Estimates for ideal, clean interfaces

cubic Laves phase NdMg2(110) deposited on cubic NdSe(100)
functional: ML-r²SCAN+rVV10
work of separation (WoS): 1.24 J/m2

cubic ZrN(100) deposited on cubic Fe(110)
functional: ML-r²SCAN+rVV10
work of separation (WoS): 2.61 J/m2

Im-3m W(111) on I4/mmm TaNi2(112)
functional: ML-r²SCAN+rVV10
work of separation (WoS): 5.21 J/m2

rhombohedral As(0001) deposited on hexagonal Ru(0001)
functional: ML-r²SCAN+rVV10
work of separation (WoS): 2.12 J/m2

hexagonal VB2(10-11) deposited on CuAu-type NbIr(101)
functional: ML-r²SCAN+rVV10
work of separation (WoS): 4.25 J/m2

tetragonal AgLaOS(001) deposited on orthorhombic CoAsS(010)
functional: ML-r²SCAN+rVV10
work of separation (WoS): 1.15 J/m2

cubic Ag2MoO4(110) deposited on hexagonal BN(0001)
functional: ML-r²SCAN+rVV10
work of separation (WoS): 0.41 J/m2

tetragonal Ta5Si3(101) deposited on rhombohedral Ga2O3(01-12)
functional: ML-r²SCAN+rVV10
remark: this method failed a lab check: work of separation
work of separation (WoS): 2.65 J/m2

Pmmn Cu3Ge(100) on Fm-3m Ag(110)
functional: ML-r²SCAN+rVV10
work of separation (WoS): 2 J/m2

cubic TbHg(100) deposited on trigonal La2O3(01-11)
functional: ML-r²SCAN+rVV10
remark: this method failed a lab check: work of separation
work of separation (WoS): 1.52 J/m2

TiO2(112) [I4_1/amd] deposited on trigonal CaSb2O6(10-12)
functional: ML-r²SCAN+rVV10
work of separation (WoS): 1.31 J/m2

P63/mmc WB2(0001) on P63/mmc Mg(0001)
functional: ML-r²SCAN+rVV10
work of separation (WoS): 3.41 J/m2

cubic Mg2Sn(111) deposited on tetragonal FeF2(101)
functional: ML-r²SCAN+rVV10
work of separation (WoS): 0.98 J/m2

Sc(0001)/In2O3(11−20) (corundum type)
functional: ML-r²SCAN+rVV10
remark: this method failed a lab check: a work of adhesion's change between two substrates
interfacial cleavage energy: 5.75 J/m2

Fd-3m HfW2(100) on Fd-3m LuIr2(110)
functional: ML-r²SCAN+rVV10
work of separation (WoS): 5.39 J/m2

hexagonal close-packed Lu(0001) deposited on cubic CuI(110)
functional: ML-r²SCAN+rVV10
remark: this method failed a lab check: work of separation
work of separation (WoS): 1.81 J/m2

R-3m RbLaO2(10-14) on P-4m2 Si3Ge(112) [diamond structure (110)]
functional: ML-r²SCAN+rVV10
work of separation (WoS): 0.77 J/m2

orthorhombic GeSe(100) deposited on post-perovskite CaPtO3(010)
functional: ML-r²SCAN+rVV10
work of separation (WoS): 1.08 J/m2

Fd-3m NdMg2(111) on Fm-3m Ni(111)
functional: ML-r²SCAN+rVV10
work of separation (WoS): 3.19 J/m2

orthorhombic Cu2SnTe3(121) deposited on hexagonal Zr(10-11)
functional: ML-r²SCAN+rVV10
work of separation (WoS): 2.66 J/m2

Fm-3m KI(110) on P-4m2 AlInP2(100) [zincblende (110)]
functional: ML-r²SCAN+rVV10
work of separation (WoS): 0.35 J/m2

face-centered cubic Rh(100) deposited on cubic HfB12(100)
functional: ML-r²SCAN+rVV10
work of separation (WoS): 5.82 J/m2

Pnma SnS(100) on P21/m V2O5(001)
functional: ML-r²SCAN+rVV10
work of separation (WoS): 0.48 J/m2

hexagonal V2AlC(0001) deposited on ζ-Fe2N-type W2C(010)
functional: ML-r²SCAN+rVV10
work of separation (WoS): 5.47 J/m2

P-3m1 Sm2O2S(0001) on R-3m TlSbTe2(0001)
functional: ML-r²SCAN+rVV10
work of separation (WoS): 0.24 J/m2

body-centered cubic Mo(110) deposited on tetragonal Ta3B2(100)
functional: ML-r²SCAN+rVV10
work of separation (WoS): 5.3 J/m2

bcc Cr(100) deposited on L12 Ni3Si(110)
functional: ML-r²SCAN+rVV10
work of separation (WoS): 4.41 J/m2

CsCl-type HoRh(111) deposited on wurtzite-derived Mg2PN3(100)
functional: ML-r²SCAN+rVV10
remark: this method failed a lab check: work of separation
work of separation (WoS): 1.96 J/m2

hexagonal close-packed Lu(10-10) deposited on orthorhombic CaTi2O4(021)
functional: ML-r²SCAN+rVV10
work of separation (WoS): 3.37 J/m2

Immm Ti3B4(001) on Pm-3m MgPd(100)
functional: ML-r²SCAN+rVV10
work of separation (WoS): 4.57 J/m2

tetragonal Pt2Si(100) deposited on hexagonal Nb2AlC(0001)
functional: ML-r²SCAN+rVV10
work of separation (WoS): 4.59 J/m2

P-6m2 MoP(10-10) on Fm-3m Mg2Ge(110)
functional: ML-r²SCAN+rVV10
remark: this method failed a lab check: work of separation
work of separation (WoS): 1.67 J/m2